These calculated values have been blurred a little, so none is exact

low quartz (SiO2), Al_Si-Hf_Si complex by approximate HSE06 -> (0/-1) level measured from the valence band maximum 1.79 eV
bulk 2H-MoS2, vacancy of Mo next to a vacancy of S by approximate HSE06 (remark: a lower state of v_Mo–v_S(-1) may be missing) -> 0/-1 level relative to the VBM -0.06 eV
cubic Y2O3 (Ia-3), one O atom in an interstitial position paired with Hf occupying one Y site at nearest-neighbour distance by approximate HSE06 -> transition level for +1/-1 relative to the VBM 1.6 eV
silicon, In on Si's site next to interstitial Si by approximate HSE06 (remark: at or just beyond a band edge in HSE06) -> 0/-1 level, VBM-referenced 1.51 eV
hafnon, HfSiO4, substitutional Si on the Hf site in the first coordination shell of substitutional Y on the Hf site by approximate HSE06 -> transition level for -2/-3 relative to the VBM 5.72 eV
wurtzite ZnO, single Cu atom replacing Zn paired with N at a site normally held by O at nearest-neighbour distance by approximate HSE06 -> E(0/-1) − E_VBM 1.78 eV
zinc-blende GaAs (F-43m), Cu_Ga-V_As pair by approximate HSE06 -> position of the +1/-1 level above the VBM 0.49 eV
bixbyite In2O3 (Ia-3), substitutional N on the O sublattice next to a Zr_In substitution by approximate HSE06 -> ε(+2/0) above the valence band maximum 1.17 eV
zinc-blende ZnSe (F-43m), Li_Zn-Li_Zn complex by approximate HSE06 -> ε(0/-2) above the valence band maximum 0.55 eV
3C-SiC (F-43m), Al on Si's site next to B on C's site by approximate HSE06 -> -1/-2 level, VBM-referenced 1.36 eV
tetragonal SrTiO3, La_Sr-Mg_Ti complex by approximate HSE06 (remark: sensitive to the host's soft mode; the perfect host can distort, which the reference lacks; the host may rearrange around La_Sr–Mg_Ti(+1)) -> thermodynamic +1/-1 level above the valence band 0.49 eV
crystalline InGaZnO4, with Ga and Zn ordered in rows, complex of one Sn atom in place of a host Ga atom and an interstitial O atom at nearest-neighbour separation by approximate HSE06 (remark: Sn_Ga–O_i(+1) is lower with its parts further apart) -> ε(+1/-1) above the valence band maximum 1.99 eV
monoclinic HfO2, Hf monovacancy in the first coordination shell of interstitial H by approximate HSE06 -> transition level above valence band (-1/-3) 1.75 eV
m-ZrO2, Cl_O-F_O pair by approximate HSE06 -> ε(+4/+2) − E_V 0.4 eV
orthorhombic Si2N2O, interstitial H in the first coordination shell of a vacant O site by approximate HSE06 (remark: the atom fills the vacancy) -> transition level above valence band (+1/-1) 3.67 eV
α-BeO, 1NN complex of the B_Be substitutional defect with substitutional B on the Be site by approximate HSE06 (remark: the host may rearrange around B_Be–B_Be(-4); B_Be–B_Be(-4) may not be converged) -> ε(-2/-4) − E_V 7.76 eV